Estimated by a model fitted to DFT

Compound & Method & Remark & Work of separation [J/m²] \\
\hline
FeB(001)/SrAl$_4$O$_7$(100) & surrogate r2SCAN+rVV10 & this method failed a lab check: work of separation & 0.84 \\
P4/mmm Ba2Nb5O9(001) on P42/nmc Zn3P2(001) & surrogate r2SCAN+rVV10 & this method failed a lab check: work of separation & 0.9 \\